Estimates for ideal, clean interfaces

ML-predicted r²SCAN+rVV10 gives Cmcm ZrGe2(001) on F-43m BN(110) (remark: this method failed a lab check: work of separation) a work of separation of 1.14 J/m².

ML-predicted r²SCAN+rVV10 gives P63/mmc Ti(10-11) grown on Im-3m Nb(110) a work of separation of 4.31 J/m².

ML-predicted r²SCAN+rVV10 gives Fd-3m LaPt2(110) on Fm-3m Rh2P(110) a work of separation of 2.96 J/m².

ML-predicted r²SCAN+rVV10 predicts that P63/mmc Ti(10-10) grown on P42/mnm NiF2(100) (remark: this method failed a lab check: work of separation) has a work of separation of 1.9 J/m².

ML-predicted r²SCAN+rVV10 gives Cmme Pb2OClF(010) on I4/mcm KN3(112) a work of separation of 0.29 J/m².

ML-predicted r²SCAN+rVV10 predicts that Y(0001) in contact with ZrO2(100) (polar orthorhombic hafnia structure) (remark: this method failed a lab check: a work of adhesion's change between two substrates) has a work of separation of 2.48 J/m².

ML-predicted r²SCAN+rVV10 predicts that Pnma PtSi(101) grown on Fm-3m Rh(100) has a work of separation of 4.05 J/m².

ML-predicted r²SCAN+rVV10 gives Im-3m Cs(100) grown on P21/m Pt6Si5(001) a work of separation of 1.04 J/m².